Mo3Y deposited on a-HfO2 by ML-r²SCAN (remark: a learned potential made the glass) → W_sep (unrelaxed) 3.18 J/m^2
largely disordered NiY deposited on a-ZrO2 by ML-r²SCAN (remark: a learned potential made the glass) → W_sep (unrelaxed) 4.44 J/m^2